Calculated results with some random noise added

formula	case	functional	result
α-quartz SiO2	C_O substitution paired with a H atom at an interstitial site	approximate HSE06	charge transition level (0/-1) below the conduction band minimum 2.94 eV
monoclinic Ga2O3	Hf on Ga's site next to interstitial O	approximate HSE06	transition level above valence band (+2/+1) 0.6 eV
monoclinic ZrO2	Nb_Zr-H_i complex	approximate HSE06	+1/0 level, VBM-referenced 3.98 eV
zinc-blende InP	first-neighbour pair formed by a single P atom replacing In and a single Be atom replacing In	approximate HSE06	neutral binding energy 1.44 eV